Machine-learning estimates, not calculations

Formula & Space group & Case & Theory & Remark & Transition level above valence band (+1/0) [eV] \\
\hline
monoclinic HfO$_2$ & P2$_1$/c & interstitial Cu complexed with interstitial vanadium & ML-DFT-HSE06 & shallow levels aren't counted & 4.45 \\